Estimates, from a fitted model

Each compound, then its ML-estimated elastic stiffness constant C44 [GPa]
Na2FeF4 25.7
TmNi2P2C 76
Ni0.9977Au0.0023 126
Zn0.8Mg0.2As2 26.0
RbBaCl3 [P63/mmc, No. 194] 6.6
CuNi2F6 48.9
SmPSe4 17.9
Rb2MoI6 [Fm-3m, No. 225] 7.7
Ce2Zn2SiS7 29.9
Ta3Te8Se10 10.9
Ge12Pt 40.7
Ta0.7W0.3 84
W3Sb7 68
Ti0.1Hf0.9C 182
Tb2GaSbO7 95
Zr0.03Ti0.97C0.91 177
LaNi3As5 53
HfCuW2S2O15 35.1
DyCo4In8 47.1
Cr3Cu 80
SiCd2 [Fm-3m, No. 225] 32.8
LiGd3O5 68
Ni54Al23Sb23 72
Sr3Al2Te3O12 35.4